Machine-learning estimates, not calculations

Within estimated r2SCAN+rVV10, P21/m MoTe2(001) on R-3m PdCoO2(01-12) is found to have a work of separation W_sep of 0.7 J m-2. P4/nmm SrHBr(001) on Fm-3m ScN(100) was studied in estimated r2SCAN+rVV10, where its work of separation W_sep equals 0.3 J m-2. a ZrO2(110) [Fm-3m]/CdZnTe2(112) [P-4m2] [zincblende (110)] junction was studied in estimated r2SCAN+rVV10, where its work of separation W_sep equals 0.7 J m-2. Within estimated r2SCAN+rVV10, a ScSb(100) [Fm-3m]/LaPt2(100) [Fd-3m] junction is found to have a work of separation W_sep of 1.8 J m-2. Pm-3m TiRu(110) on P42/mnm TiO2(110) was studied in estimated r2SCAN+rVV10 (remark: this method failed a lab check: work of separation), where its work of separation W_sep equals 2.6 J m-2. a V2AlC(0001) [P6_3/mmc]/K2HgO2(001) [I4/mmm] junction was studied in estimated r2SCAN+rVV10 (remark: this method failed a lab check: work of separation), where its work of separation W_sep equals 0.7 J m-2. a TaRu(111) [P4/mmm]/MgSiAs2(001) [I-42d] junction was studied in estimated r2SCAN+rVV10 (remark: this method failed a lab check: work of separation), where its work of separation W_sep equals 3.5 J m-2. Pbca HfO2(011) on Pbcm CaNb2O4(010) was studied in estimated r2SCAN+rVV10, where its work of separation W_sep equals 2.2 J m-2. Within estimated r2SCAN+rVV10, a Cu3Au(100) [Pm-3m]/SiGe(110) [F-43m] junction (remark: this method failed a lab check: work of separation) is found to have a work of separation W_sep of 2.8 J m-2. Within estimated r2SCAN+rVV10, an YB2(10-10) [P6/mmm]/Sb2Te(0001) [P-3m1] junction is found to have a work of separation W_sep of 2 J m-2. Within estimated r2SCAN+rVV10, a Ni2Ge(100) [Pnma]/Y2BiO2(101) [I4/mmm] junction is found to have a work of separation W_sep of 1.6 J m-2. P63/mmc Os(0001) on P3221 SiO2(10-10) was studied in estimated r2SCAN+rVV10 (remark: this method failed a lab check: work of separation), where its work of separation W_sep equals 2.8 J m-2. Within estimated r2SCAN+rVV10, P63/mmc Ta2AlC(0001) on I-4 InPS4(100) (remark: this method failed a lab check: work of separation) is found to have a work of separation W_sep of 2.6 J m-2. I4/mmm MoSi2(101) on P21/c Pt5Se4(001) was studied in estimated r2SCAN+rVV10, where its work of separation W_sep equals 1.8 J m-2. Pm-3m ScRh3(100) on I-42m Cu2CdSnTe4(001) was studied in estimated r2SCAN+rVV10 (remark: this method failed a lab check: work of separation), where its work of separation W_sep equals 2.6 J m-2. P63mc CuI(11-20) on Fm-3m Rb2PtCl6(100) was studied in estimated r2SCAN+rVV10, where its work of separation W_sep equals 0.2 J m-2. Within estimated r2SCAN+rVV10, a Ta2C(0001) [P-3m1]/Cd(10-11) [P6_3/mmc] junction is found to have a work of separation W_sep of 3.2 J m-2. a HfRu(110) [Pm-3m]/SrMg2Sb2(0001) [P-3m1] junction was studied in estimated r2SCAN+rVV10 (remark: this method failed a lab check: work of separation), where its work of separation W_sep equals 1.7 J m-2. a Pt(111) [Fm-3m]/HfW2(111) [Fd-3m] junction was studied in estimated r2SCAN+rVV10, where its work of separation W_sep equals 6.3 J m-2. a Zn2SnO4(100) [Imma] [spinel (110)]/NdSe2(10-2) [P2_1/c] junction was studied in estimated r2SCAN+rVV10, where its work of separation W_sep equals 1.2 J m-2. Within estimated r2SCAN+rVV10, a TiSe(10-10) [P6_3/mmc]/LaPb3(100) [Pm-3m] junction is found to have a work of separation W_sep of 1 J m-2. a NiSi(001) [Pnma]/CaO(100) [Fm-3m] junction was studied in estimated r2SCAN+rVV10 (remark: this method failed a lab check: work of separation), where its work of separation W_sep equals 1.5 J m-2. a WB2(0001) [P6_3/mmc]/SrMg2Sb2(0001) [P-3m1] junction was studied in estimated r2SCAN+rVV10 (remark: this method failed a lab check: work of separation), where its work of separation W_sep equals 2.2 J m-2. Within estimated r2SCAN+rVV10, a ZrRh3(110) [Pm-3m]/GdGaO3(100) [Pnma] junction (remark: this method failed a lab check: work of separation) is found to have a work of separation W_sep of 2.4 J m-2.